an ML model of a dielectric-dependent hybrid with spin–orbit coupling predicts that the PbSnO3/Ba0.5Pb0.5HfO3 heterojunction on a (001) KTaO3 substrate (remark: this method failed a lab check) has a hole barrier from the first layer into the second of 0.0 eV.
ML-r²SCAN gives Co alloyed with Cl (T = 900 K) a free energy of segregation to grain boundaries of -1.2 eV.
ML-r2SCAN with hybrid band edges, after melting in r2SCAN predicts that Ge covered by amorphous Al0.5Dy0.5O1.09N0.27 (remark: this method failed a lab check; 4f levels left out) has an electron barrier of 2.4 eV.
ML-r²SCAN gives Ti alloyed with V (T = 800 K) a free energy of segregation to grain boundaries of -0.2 eV.
ML-HSE06 with spin–orbit coupling gives In0.1875Al0.0625Ga0.75N/In0.25Al0.5Ga0.25N on GaN(0001) (remark: this method failed a lab check) a hole barrier from the first layer into the second of 0.2 eV.
ML-r²SCAN predicts that Sm3Co3Ga (Cmcm, #63) has a plasma frequency of 2.1 eV.
ML-r²SCAN gives the (10-10) surface of Ag12As3PS16 (P321) a surface energy of 0.2 J/m2.
an ML model of a dielectric-dependent hybrid with spin–orbit coupling gives the β-Al0.25In0.5Ga1.25O3/β-Al1.5In0.25Ga0.25O3 heterojunction on a (−201) β-Ga2O3 substrate (remark: this method failed a lab check) an electron barrier from the first layer into the second of 1.0 eV.